# Values estimated by a neural network for materials that may not exist (not calculations)

| Compound | Symmetry | Case | Theory | Anharmonic phonon linewidth as a percentage of phonon frequency (weighted by heat capacity) |
|---|---|---|---|---|
| triclinic Ba₉Te₂Se₃S₄ | P1 | at T = 300 K | ML-r2SCAN+rVV10 | 1.98 |
| tetragonal aluminum cobalt palladium fluoride Al₃Co₆Pd₂F₂₃ | I4̄ | at T = 300 K | ML-r2SCAN | 3.59 |
| monoclinic IrAsSe | P2₁ | at T = 300 K | ML-r2SCAN+rVV10 | 0.23 |
| monoclinic strontium calcium tin nitride Sr₃Ca₂Sn₂N₆ | C2/c | at T = 300 K | ML-r2SCAN | 2.94 |